Machine-learned estimates follow: all values approximate what the named method would give, and none is a calculation or measurement. Some random noise has been added.

For the relaxed work of separation (impurity left on the energetically preferred surface) for a layer of Au(001) on a substrate of rutile-type ZnF2(110) with 7.7e14 atoms/cm² of B sandwiched between them (remark: this method failed a lab check: a work of adhesion's change between two substrates), the ML-predicted r2SCAN+rVV10 value is 0.4 J/m2.
Note that the ML-predicted HSE06 pairwise binding energy for B on the Ge sublattice as a nearest neighbour of Co occupying one Ge site in germanium (remark: all defects neutral) is -0.1 eV.
For In on a host lattice site at the junction of ErBi and Si(110) (remark: an idealized interface), ML-predicted r2SCAN gives the segregation energy as about -2.0 eV.
Based on ML-predicted HSE06, the defect-pair binding energy (all species neutral, positive for attraction) for one Ca atom in place of a host Ga atom in the first coordination shell of Cl substituting for As in InGaAs2 is estimated at 1.9 eV.
Based on ML-predicted HSE06, the binding energy (drop in energy from two distant neutral defects to one neutral pair) for ZnTe (F-43m) containing H occupying one Te site and a single W atom replacing Zn as nearest neighbours is estimated at 0.5 eV.
As for one Se atom in place of a host C atom and Hf occupying one Si site in adjacent positions in the 4H-SiC lattice (remark: all defects neutral), the defect-pair binding energy with ML-predicted HSE06 comes out at 0.3 eV.
The ML-predicted r2SCAN+rVV10 prediction for the relaxed work of adhesion of Al-ended Ti2AlN(0001) (211 MAX structure) covered first with Cl at a dose of 2.2e14 cm^-2 and then with Ag(001) (remark: this method has passed no lab check, and failed one on pairs that react) is 1.5 J/m².
With the ML-predicted r2SCAN functional, the relaxed adhesion energy (work per area to split the interface, minimized over which surface keeps the impurity) for W2C(111) (ζ-Fe2N structure) covered first with 13.2 atoms of B per square nanometre and then with Pd(001) (remark: not checked against measurements) works out to about 2.98 J/m2.
Note that the ML-predicted HSE06 defect-pair binding energy for an adsorbed W atom adjacent to an added Cr atom on top of the layer in monolayer MoSe2 (remark: all defects neutral) is 1.9 eV.
In ML-predicted HSE06, the pair binding strength (energy by which the neutral pair lies below its separate neutral constituents) associated with a substitutional Pt atom and one Ti atom in an interstitial position in adjacent positions in the Si (Fd-3m) lattice is about 1.9 eV.
For a complex of one Se atom in place of a host O atom and the V_O defect at nearest-neighbour separation in monoclinic HfO2, the pair binding strength (energy by which the neutral pair lies below its separate neutral constituents) expected from ML-predicted HSE06 is about 1.1 eV.
The ML-predicted HSE06 result for the neutral complex binding energy of the 1NN complex of P occupying one Si site with a single Hf atom replacing Ge in SiGe is 1.3 eV.
ML-predicted r2SCAN puts the interfacial segregation energy (energy at the preferred interface site, taking the semiconductor interior as zero) for an extra N atom between lattice sites at the Ge(001) face beneath a layer of amorphous AlLaO3 (remark: an idealized interface; a learned potential made the glass) at -2.1 eV.
